Estimates for ideal, clean interfaces

According to ML-predicted r2SCAN+rVV10, a film of rhombohedral Ba$_{3}$Nb$_{2}$O$_{8}$(0001) on rhombohedral NaRhO$_{2}$(0001) has an ideal work of separation of 1.54 J/m2.
According to ML-predicted r2SCAN+rVV10, Pd(001) on B-ended ReB2(0001) (rhenium diboride structure) (remark: this method has passed no lab check, and failed one on pairs that react) has an ideal work of separation of 3.44 J/m2.
According to ML-predicted r2SCAN+rVV10, a film of monoclinic Nb$_{2}$Se(001) on hexagonal SrIn$_{2}$P$_{2}$(0001) (remark: this method failed a lab check: work of separation) has an ideal work of separation of 1.1 J/m2.
According to ML-predicted r2SCAN+rVV10, a film of hexagonal LaZn$_{5}$(10$\bar{1}$0) on cubic VTc(110) has an ideal work of separation of 3.42 J/m2.
According to ML-predicted r2SCAN+rVV10, I-4 Cu2ZnSnSe4(100) on Ibam SiSe2(110) has an ideal work of separation of 0.23 J/m2.
At the ML-predicted r2SCAN+rVV10 level, a film of trigonal ZrTe$_{2}$(0001) on cubic ThO$_{2}$(111) (remark: this method failed a lab check: work of separation) shows an ideal work of separation of 0.58 J/m2.
According to ML-predicted r2SCAN+rVV10, a film of orthorhombic Cu$_{2}$GeTe$_{3}$(010) on monoclinic Nb$_{6}$C$_{5}$(110) has an ideal work of separation of 2.01 J/m2.
According to ML-predicted r2SCAN+rVV10, Rh(001) deposited on TaC(110) (remark: this method has passed no lab check, and failed one on pairs that react) has an ideal work of separation of 5.45 J/m2.
According to ML-predicted r2SCAN+rVV10, a film of trigonal Mg$_{4}$Nb$_{2}$O$_{9}$(0001) on trigonal CaMg$_{2}$Sb$_{2}$(0001) has an ideal work of separation of 0.9 J/m2.
According to ML-predicted r2SCAN+rVV10, a film of cubic Mo$_{3}$Ge(111) on cubic YPt$_{3}$(111) has an ideal work of separation of 3.71 J/m2.
At the ML-predicted r2SCAN+rVV10 level, Pnma PdGe(011) on P63/mmc CrSb(0001) shows an ideal work of separation of 1.78 J/m2.
At the ML-predicted r2SCAN+rVV10 level, a film of cubic MgAg(100) on tetragonal Cu$_{2}$ZnSnS$_{4}$(001) (remark: this method failed a lab check: work of separation) shows an ideal work of separation of 1.92 J/m2.